Machine-learning estimates, not calculations

formula & method & remark & work of separation [J/m²] \\
\hline
HfSi(110) [Pnma] on top of PbTi3O7(100) [P21/m] & ML-estimated r2SCAN+rVV10 & this method failed a lab check: work of separation & 1.19 \\
Ru(0001) [P63/mmc] on top of YCo5(0001) [P6/mmm] & ML-estimated r2SCAN+rVV10 & - & 4.43 \\
HfGe2(021) [Cmcm] on top of MnBi(10-10) [P63/mmc] & ML-estimated r2SCAN+rVV10 & - & 1.23 \\
Au(111) [Fm-3m] on top of TaC(100) [Fm-3m] & ML-estimated r2SCAN+rVV10 & - & 1.75 \\